These calculated values have been blurred a little, so none is exact

crystal  symmetry  case  method  remark  result
AlN  P63mc  Cl migration by the interstitial mechanism, wurtzite, charge +1  approximate DFT (r2SCAN)  -  three-dimensional migration energy 1.44 eV
gallium(III) oxide  C2/m, No. 12  interstitial helium (He_i) diffusion, β-phase, net charge 0  approximate DFT (r2SCAN)  -  migration barrier along [0 1 0] 0.55 eV
YOF  R-3m  Ru migration by the interstitial mechanism, rhombohedral, charge +2  approximate DFT (r2SCAN)  r2SCAN's barrier changed by +0.42 eV from the smaller supercell to the larger, so it may not be converged in the cell's size; In r2SCAN the search met a form with two or more host atoms on other elements' sites, 3.0 eV under the path's top; If the spin changes on the way, to 2 unpaired electrons, the barrier in r2SCAN could be as low as 4.18 eV; If the spin changes on the way, to 2 unpaired electrons, the barrier in HSE06 could be as low as 4.18 eV  migration barrier in the (0 0 1) plane 4.49 eV
titanium dioxide  P4_2/mnm, No. 136  interstitial bromine (Br_i) diffusion, rutile, singly negative  approximate DFT (r2SCAN)  In r2SCAN another form that isn't compact lies up to 0.2 eV below the one that the barrier counts from; The lowest form's or the saddle's largest moves, in the smaller cell and then in HSE06, add up to over 0.8 Å, so HSE06's value is less sure  three-dimensional migration energy 1.84 eV
boron nitride  F-43m, No. 216  interstitial zinc (Zn_i) diffusion, zinc-blende, doubly positive  approximate DFT (r2SCAN)  -  three-dimensional migration energy 1.24 eV
silicon carbide  F-43m, No. 216  interstitial cobalt (Co_i) diffusion, 3C, net charge 0, unpaired electrons: 1  approximate hybrid DFT (HSE06)  -  three-dimensional migration energy 2.53 eV
disilicon dinitride oxide  Cmc2_1, No. 36  interstitial cobalt (Co_i) diffusion, orthorhombic, singly positive, unpaired electrons: 2  approximate DFT (r2SCAN)  -  migration barrier along [0 0 1] 0.41 eV
LAO  R-3c, No. 167  interstitial ruthenium (Ru_i) diffusion, rhombohedral, singly positive, unpaired electrons: 1  approximate DFT (r2SCAN)  -  three-dimensional migration energy 2.4 eV
gallium nitride  P6_3mc, No. 186  interstitial lithium (Li_i) diffusion, wurtzite, singly positive  approximate DFT (r2SCAN)  -  migration barrier along [0 0 1] 0.89 eV
zinc telluride  F-43m, No. 216  interstitial carbon (C_i) diffusion, zinc-blende, net charge 0  approximate DFT (r2SCAN)  -  three-dimensional migration energy 0.95 eV
silicon  Fd-3m, No. 227  interstitial hydrogen (H_i) diffusion, diamond-cubic, singly positive  approximate DFT (r2SCAN)  -  three-dimensional migration energy 0.81 eV
lithium tantalate  R3c, No. 161  interstitial palladium (Pd_i) diffusion, rhombohedral, net charge 0  approximate hybrid DFT (HSE06)  In r2SCAN a form with the displaced host atom further from the guest, or the host further rearranged, lies up to 0.4 eV below the lowest compact form  migration barrier in the (0 0 1) plane 0.96 eV